{"formula": "AsGaSZn", "sg": "R3m", "xc": "ML-r²SCAN", "m_h* [mₑ]": 0.38}
{"formula": "AuPSe4", "sg": "P-1", "xc": "ML-r2SCAN+rVV10", "m_h* [mₑ]": 1.46}
{"formula": "MnO6SnTe", "sg": "P321", "xc": "ML-r2SCAN+U", "m_h* [mₑ]": 10.3}
{"formula": "Fe2Ge3Mg3Te12", "sg": "I41/acd", "xc": "ML-r2SCAN, averaged at 300 K, over all directions", "average hole effective mass [mₑ]": 1.71}
{"formula": "Ba3OS2", "sg": "C2/c", "xc": "ML-r²SCAN", "m_h* [mₑ]": 2.19}
{"formula": "Cs2KPdF6", "sg": "I4/mmm", "xc": "ML-r²SCAN", "m_h* [mₑ]": 11.9}
{"formula": "Ca2Ge4O12Ti", "sg": "Cmme", "xc": "ML-r2SCAN+U", "m_h* [mₑ]": 3.03}
{"formula": "O21Pr2S6", "sg": "P-1", "xc": "ML-r²SCAN", "m_h* [mₑ]": 29.3}
{"formula": "Cr2F3Mo4O17Te2", "sg": "P-1", "xc": "ML-r2SCAN+U", "m_h* [mₑ]": 7.9}
{"formula": "La2MgO6Sb", "sg": "P21/c", "xc": "ML-r2SCAN+U", "m_h* [mₑ]": 5.0}
{"formula": "Tb(SeO3)Br", "sg": "Pnma", "xc": "ML-r2SCAN+rVV10", "m_h* [mₑ]": 3.5}
{"formula": "PbCd2Cl8", "sg": "C2/m", "xc": "ML-r2SCAN+U+rVV10", "m_h* [mₑ]": 3.09}
{"formula": "GaN3Sr3", "sg": "Cmcm", "xc": "ML-r²SCAN", "m_h* [mₑ]": 1.14}
{"formula": "NaPaV4P3O21", "sg": "P-1", "xc": "ML-r2SCAN+U", "m_h* [mₑ]": 8.1}
{"formula": "ordered Cd0.5Zn0.5SnAs2", "sg": "I-4", "xc": "ML-r2SCAN+rVV10", "m_h* [mₑ]": 0.36}
{"formula": "C4H7InO5", "sg": "Cmcm", "xc": "ML-r2SCAN+rVV10", "m_h* [mₑ]": 3.9}